Machine-learning estimates for known or invented materials (not simulated directly):

Q: What does ML-r²SCAN give for amorphous Al53Mg36Ti6Si5 oxide (remark: a learned potential made the glass)?
A: The estimated E_gap (incl. tail states) is 3.45 eV.